Machine-learning estimates, not calculations

formula, functional, remark, work of separation W_sep [J/m²]
IrGe(001) on top of SrF2(111), surrogate r2SCAN+rVV10, this method failed a lab check: work of separation, 0.54
Ti2O3(01-12) on top of VTc(110), surrogate r2SCAN+rVV10, -, 3.08
CaZrO3(010) on top of Ga2AsP(100) [zincblende (110)], surrogate r2SCAN+rVV10, -, 1.11
CuAu3(110) on top of rhombohedral BaTiO3(11-20), surrogate r2SCAN+rVV10, this method failed a lab check: work of separation, 1.33
Y4C5(010) on top of Ir(100), surrogate r2SCAN+rVV10, -, 4.43
IrGe4(10-11) on top of SnO2(100), surrogate r2SCAN+rVV10, this method failed a lab check: work of separation, 1.25
ZnGeO3(0001) on top of ε-GaSe(0001), surrogate r2SCAN+rVV10, -, 0.39
TaGe2(10-10) on top of Tl2PtCl6(110), surrogate r2SCAN+rVV10, this method failed a lab check: work of separation, 1.8